Calculated results with some random noise added

Al migration by the interstitial mechanism in HfZrO4 (space group Pc) (ordered ferroelectric, charge +3) was studied in approximate r2SCAN, where its kinetic barrier to long-range diffusion (along [1 0 0]) equals 2.25 eV.